Output of a DFT surrogate for known or invented materials

We ran ML-r2SCAN on Ca3Y3N5 [P-1] and found that its ΔH_f (incl. SOC) is -1.43 eV atom⁻¹.
We ran ML-r2SCAN on Sn2GeBi3Pd6 [Pmmn] and found that its ΔH_f (incl. SOC) is -0.28 eV atom⁻¹.